Surrogate-model predictions

crystal; system; theory; remark; result
monoclinic HfO2; As-on-Hf substitution immediately neighbouring the N_i defect; ML-estimated HSE06; shallow levels aren't counted; transition level for -4/-6 relative to the VBM 5.48 eV
zinc-blende GaAs; Br_As-Mo_Ga complex; ML-estimated HSE06; shallow levels aren't counted; energy of the 0/-1 transition above the valence band top 1.29 eV